Cu(001) on AlF$_3$(10$\bar{1}$0) was studied in ML-r2SCAN+rVV10 with HSE06 band edges, where its Φ$_{Bn}$ equals 2.31 eV.